crystal & symmetry & theory & Poisson ratio \\
\hline
Al24BCu7La14Y2 & P63/mmc & ML-r²SCAN & 0.24 \\